## TiAl3/InGaP2(001) interface
ML-r²SCAN results
interface energy: 0.63 J/m²

## Nb5Si3/4H-SiC(000-1) interface
ML-r²SCAN results
interface energy: 2.45 J/m²

## NbCrN/4H-SiC(000-1) interface
ML-r²SCAN results
interface energy: 0.49 J/m²

## Zr3In on Ge(111)
ML-r²SCAN results
interface energy: -0.63 J/m²

## Zr2Pd on Si(001), with segregated Ga
ML-r²SCAN results
interface energy: -0.34 J/m²

## CaAl2/β-Ga2O3(-201) interface
ML-r²SCAN results
interface energy: -3.97 J/m²

## Sc3In/SiGe(110) interface
ML-r²SCAN results
interface energy: -1.06 J/m²

## Tm on α-Ga2O3(0001)
ML-r²SCAN results
interface energy: -7.09 J/m²

## Pd3Sn/Si(111) interface, with La segregation
ML-r²SCAN results
interface energy: -0.43 J/m²

## MoNi3 on GaN(10-10)
ML-r²SCAN results
interface energy: 2.01 J/m²

## TiSe/3C-SiC(100) interface
ML-r²SCAN results
interface energy: 2.12 J/m²

## ScAu/InAlAs2(001) interface
ML-r²SCAN results
interface energy: -0.02 J/m²

## PdSb2/InAlP2(001) interface
ML-r²SCAN results
interface energy: 0.88 J/m²

## Dy/α-Ga2O3(0001) interface
ML-r²SCAN results
interface energy: -7.02 J/m²

## GdB2 on Cd2SeTe(001)
ML-r²SCAN results
interface energy: -0.33 J/m²

## Pd2Si/InGaP2(001) interface
ML-r²SCAN results
interface energy: 0.91 J/m²

## Co2Si/SiGe(100) interface
ML-r²SCAN results
interface energy: 1.08 J/m²

## Mg on β-Ga2O3(-201)
ML-r²SCAN results
interface energy: -5.57 J/m²

## Be on F-terminated diamond(111)
ML-r²SCAN results
interface energy: -4.30 J/m²

## Be/AlGaAs2(001) interface
ML-r²SCAN results
interface energy: 1.64 J/m²

## YAg/InAs(100) interface
ML-r²SCAN results
interface energy: -1.40 J/m²

## LaC2/InAs(100) interface
ML-r²SCAN results
interface energy: -0.52 J/m²

## Y2Au/AlP(110) interface
ML-r²SCAN results
interface energy: -0.58 J/m²

## Hf5Ge3/ZnO(000-1) interface
ML-r²SCAN results
interface energy: -3.12 J/m²

## Ta2Ni/ZnO(0001) interface
ML-r²SCAN results
interface energy: -1.97 J/m²

## TiPt8/CdS(000-1) interface
ML-r²SCAN results
interface energy: 0.79 J/m²

## Sc3RuC4 on Ge(111)
ML-r²SCAN results
interface energy: 0.04 J/m²

## NiZn/GaN(10-10) interface
ML-r²SCAN results
interface energy: 1.62 J/m²

## Hf5Si3/Si(100) interface, with Pd segregation
ML-r²SCAN results
interface energy: 0.69 J/m²

## PdSi/InAlP2(110) interface
ML-r²SCAN results
interface energy: 0.79 J/m²

## TaPt2/H-terminated diamond(111) interface
ML-r²SCAN results
interface energy: 1.19 J/m²

## TiAl/6H-SiC(000-1) interface
ML-r²SCAN results
interface energy: 0.66 J/m²